Estimated by a model fitted to DFT

ML-estimated r²SCAN+rVV10 predicts that Hf3Si2(100) [P4/mbm] deposited on CaBr2(100) [Pnnm] (remark: this method failed a lab check: work of separation) has a work of separation of 1 J m-2.